# Neural-network predictions for known or invented materials

[ML-r²SCAN+rVV10] triclinic Cr3HgS13SeV3 in P1: B = 31 GPa
[ML-r²SCAN+U] monoclinic Al3HO5 in P21: B = 209 GPa
[ML-r²SCAN] triclinic CaCuF6 in P-1: B = 33 GPa
[ML-r²SCAN] tetragonal Bi2Pd4Sb2Ti3 in I-42m: B = 107 GPa
[ML-r²SCAN] orthorhombic CrN4Sr3 in Pmn21: B = 74 GPa
[ML-r²SCAN] Sr2Zr4Ga2Cu5Si2 in P4/mmm: B = 84 GPa
[ML-r²SCAN] trigonal P2S2Sc3Zr in P3m1: B = 110 GPa
[ML-r²SCAN+rVV10] Ag2ZnGeTe2S2 in C2: B = 53 GPa
[ML-r²SCAN] Zr2CoDy3Be4 in P-3: B = 71 GPa
[ML-r²SCAN] hexagonal AlNbRu in P-62m: B = 207 GPa
[ML-r²SCAN] TaMnZn2Pt4 in R-3m: B = 191 GPa
[ML-r²SCAN] orthorhombic Ag2CaLa5 in Immm: B = 30 GPa